barium silver gallium selenide (BaAg3GaSe4) (space group C2/m, #12) by ML-r2SCAN → CBM effective mass 0.21 m0